Predictions of a model fitted to DFT for real and hypothetical materials.

Within ML-r2SCAN+rVV10, a-Ca-Se-Sb (17 at.% Se and 7 at.% Sb, balance Ca) (remark: a learned potential made the glass) is found to have a Young's modulus of 26.0 GPa.
Within ML-r²SCAN, amorphous Co50Ni37Zr13 (remark: a learned potential made the glass; the modulus is about 15% above a fully relaxed glass's) is found to have a Young's modulus of 137 GPa.
Within ML-r2SCAN+rVV10, Hf-Ge-Ag metallic glass (35 at.% Ge and 13 at.% Ag, balance Hf) (remark: a learned potential made the glass) is found to have a Young's modulus of 110 GPa.
a-Se-Ge-As-Sb (26 at.% Ge, 23 at.% As and 14 at.% Sb, balance Se) was studied in ML-r2SCAN+rVV10 (remark: a learned potential made the glass), where its Young's modulus equals 27.4 GPa.
amorphous La36Si21As9Te34 was studied in ML-r2SCAN+rVV10 (remark: a learned potential made the glass), where its Young's modulus equals 41.7 GPa.
Within ML-r2SCAN+rVV10, amorphous In41Sn29Zr20Zn10 oxide (remark: a learned potential made the glass) is found to have a Young's modulus of 117 GPa.
amorphous Sb74Ge9Te17 was studied in ML-r2SCAN+rVV10 (remark: a learned potential made the glass), where its Young's modulus equals 30.2 GPa.
Within ML-r2SCAN+rVV10, a-Y-H (44 at.% H, balance Y, 2.146 g/cm3) (remark: a learned potential made the glass) is found to have a Young's modulus of 61 GPa.
Within ML-r2SCAN+rVV10, a-LaHfON (45.9 at.% La, 1.4 at.% Hf, 14.8 at.% O and 37.9 at.% N) (remark: a learned potential made the glass) is found to have a Young's modulus of 61 GPa.
amorphous silicon potassium aluminum titanium oxide (Si0.4K0.33Al0.16Ti0.11O1.425) was studied in ML-r2SCAN+rVV10 (remark: a learned potential made the glass), where its Young's modulus equals 43.9 GPa.
Within ML-r2SCAN+rVV10, amorphous Hf82Ba18 oxide (remark: a learned potential made the glass) is found to have a Young's modulus of 112 GPa.
amorphous Sn57Hf40Zn3 oxide was studied in ML-r2SCAN+rVV10 (remark: a learned potential made the glass), where its Young's modulus equals 135 GPa.
Within ML-r²SCAN, Cr-Fe-Al-Nb metallic glass (32 at.% Fe, 22 at.% Al and 12 at.% Nb, balance Cr) (remark: a learned potential made the glass; the modulus is about 15% above a fully relaxed glass's) is found to have a Young's modulus of 124 GPa.
Within ML-r2SCAN+rVV10, amorphous In69Zn19Sn12 oxide (remark: a learned potential made the glass) is found to have a Young's modulus of 109 GPa.
a-S-Te-Ge (31 at.% Te and 17 at.% Ge, balance S) was studied in ML-r2SCAN+rVV10 (remark: a learned potential made the glass), where its Young's modulus equals 16.1 GPa.
amorphous aluminum tungsten barium oxide (Al0.69W0.21Ba0.1O1.765) was studied in ML-r2SCAN+rVV10 (remark: a learned potential made the glass), where its Young's modulus equals 88 GPa.
amorphous Si72Ba24B4 oxide was studied in ML-r2SCAN+rVV10 (remark: a learned potential made the glass), where its Young's modulus equals 52.7 GPa.
Within ML-r2SCAN+rVV10, a-Se-Ge-In (29 at.% Ge and 24 at.% In, balance Se) (remark: a learned potential made the glass) is found to have a Young's modulus of 36.0 GPa.
a-S-Sn-Ge-Se (27 at.% Sn, 20 at.% Ge and 19 at.% Se, balance S) was studied in ML-r2SCAN+rVV10 (remark: a learned potential made the glass), where its Young's modulus equals 26.3 GPa.
amorphous silicon tantalum oxide (Si0.7Ta0.3O2.15) was studied in ML-r2SCAN+rVV10 (remark: a learned potential made the glass), where its Young's modulus equals 68 GPa.
Within ML-r2SCAN+rVV10, a-ZrYON (33.6 at.% Zr, 7.9 at.% Y, 17.6 at.% O and 41 at.% N) (remark: a learned potential made the glass) is found to have a Young's modulus of 141 GPa.
Within ML-r2SCAN+rVV10, Ca-P metallic glass (39 at.% P, balance Ca, 2.123 g/cm3) (remark: a learned potential made the glass) is found to have a Young's modulus of 45.1 GPa.
amorphous silicon tantalum oxide (Si0.63Ta0.37O2.185) was studied in ML-r2SCAN+rVV10 (remark: a learned potential made the glass), where its Young's modulus equals 70 GPa.
Within ML-r2SCAN+rVV10, amorphous Hf56B35La9 oxide (remark: a learned potential made the glass) is found to have a Young's modulus of 110 GPa.
Within ML-r2SCAN+rVV10, a-Al-Sr-Hf-O (cation ratio Al:Sr:Hf = 78:12:10) (remark: a learned potential made the glass) is found to have a Young's modulus of 129 GPa.
Within ML-r²SCAN, Ni-B-P-Si metallic glass (11 at.% B, 5 at.% P and 5 at.% Si, balance Ni) (remark: a learned potential made the glass; the modulus is about 15% above a fully relaxed glass's) is found to have a Young's modulus of 125 GPa.
Within ML-r2SCAN+rVV10, a-SiAlCaON (22.9 at.% Si, 11 at.% Al, 5.5 at.% Ca, 46 at.% O and 14.5 at.% N) (remark: a learned potential made the glass) is found to have a Young's modulus of 114 GPa.
Within ML-r2SCAN+rVV10, a-AlPON (35.7 at.% Al, 6.3 at.% P, 35.4 at.% O and 22.6 at.% N) (remark: a learned potential made the glass) is found to have a Young's modulus of 183 GPa.
amorphous Y59W30Nb11 oxide was studied in ML-r2SCAN+rVV10 (remark: a learned potential made the glass), where its Young's modulus equals 82 GPa.
amorphous zinc barium tin oxide (Zn0.65Ba0.29Sn0.06O1.06) was studied in ML-r2SCAN+rVV10 (remark: a learned potential made the glass), where its Young's modulus equals 62 GPa.
a-Ta-W-Ti-O (cation ratio Ta:W:Ti = 89:7:4) was studied in ML-r2SCAN+rVV10 (remark: a learned potential made the glass), where its Young's modulus equals 86 GPa.
amorphous hafnium zirconium scandium yttrium oxide (Hf0.45Zr0.3Sc0.16Y0.09O1.875) was studied in ML-r2SCAN+rVV10 (remark: a learned potential made the glass), where its Young's modulus equals 141 GPa.